ML-r2SCAN gives ZrIr2 on 6H-SiC(0001) an interfacial energy of 1.2 J m-2. ML-r2SCAN+rVV10, quasi-harmonic to first order gives S4O9 (space group R-3, rhombohedral) a r2SCAN-calculated average linear thermal expansivity at T = 300 K of 28 ×10⁻⁶ K⁻¹.